Estimated by a model fitted to DFT

Compound  Symmetry  Case  Theory  Remark  Result
monoclinic HfO2  -  Ta on the Hf site paired with Ti replacing a Hf atom  ML-estimated HSE06  -  equilibrium binding energy at mid-gap 0.08 eV
β-Si3N4  -  Mg_Si-Sc_Si pair  ML-predicted HSE06  shallow levels aren't counted  E(+1/0) − E_VBM 0.29 eV
periclase (MgO)  -  Zr_Mg substitutional defect next to the Na_Mg substitutional defect  estimated HSE06  -  charge-conserving binding energy for Na_Mg(-1) + Zr_Mg(+1) → Na_Mg–Zr_Mg(0) 0.5 eV
In2O3  Ia-3  Zr atom at an interstitial site, q = +2, bixbyite  surrogate HSE06  -  rate-limiting migration barrier 1.9 eV